Estimates only: a machine-learned model predicted what each named method would give, and no value below is a calculation or measurement. Some random noise has been added.

[ML-r2SCAN meta-GGA] The segregation energy for an interstitial gold atom at the silicon(111) face beneath a layer of nickel germanide (remark: an idealized interface) is about -1.6 eV.
The table lists the ML-r2SCAN meta-GGA dopant segregation energy (positive if the dopant prefers the semiconductor interior to every interface site) for an interstitial iron atom at the silicon(001) face beneath a layer of CaAl$_2$ (remark: an idealized interface) as -1.7 eV.
System: a substitutional arsenic atom at the junction of niobium monoxide and silicon(111) (remark: an idealized interface); functional: ML-r2SCAN meta-GGA; interfacial segregation energy: -1.4 eV.
The ML-r2SCAN meta-GGA data give the bulk-to-interface transfer energy (dopant energy at the best interface site minus that in the semiconductor) for the Li_i defect at the junction of NbIr and SiGe(001) (remark: an idealized interface) as -1.20 eV.
The value we adopt for the ML-r2SCAN meta-GGA segregation energy (negative when the best interface site is more stable than a site inside the semiconductor) of substitutional nitrogen on the Si site at the silicon(110) face beneath a layer of TaV$_2$ (remark: an idealized interface) is -2.3 eV.
Checked the ML-r2SCAN meta-GGA bulk-to-interface transfer energy (dopant energy at the best interface site minus that in the semiconductor) for the niobium monoboride (relaxed from COD 1511254)/silicon(001) heterointerface hosting the cobalt interstitial (remark: an idealized interface) and got -2.5 eV.
With exchange and correlation described by ML-r2SCAN meta-GGA, the interface segregation energy (lowest-energy interface site minus semiconductor bulk site) for the Zn_i defect in the interfacial region of ScSn$_2$/silicon(110) (remark: an idealized interface) is -2.06 eV.
Estimated best-site segregation energy (interface minus semiconductor interior) for zinc on a host lattice site at the interface of silicon(001) with an overlayer of Pt$_3$In (relaxed from COD 9009698) (remark: an idealized interface) (ML-r2SCAN meta-GGA): -2.0 eV.
For an extra oxygen atom between lattice sites at the interface of zirconium digermanide on SiGe(110) (remark: an idealized interface), ML-r2SCAN meta-GGA gives the interfacial dopant segregation energy as -1.7 eV.
